Values estimated by a neural network for materials that may not exist

## C$_4$H$_{18}$B$_{12}$ [C2/c], temperature: 300
ML-r2SCAN meta-GGA results
κ$_L$ (avg., isotopically pure, 300 K, r2SCAN-BTE): 1.50 W/m-K

## CaHg$_2$CdTe$_4$ [I-42m]
ML-r2SCAN meta-GGA results
κ$_L$ (avg., isotopically pure, 300 K, r2SCAN-BTE): 0.45 W/m-K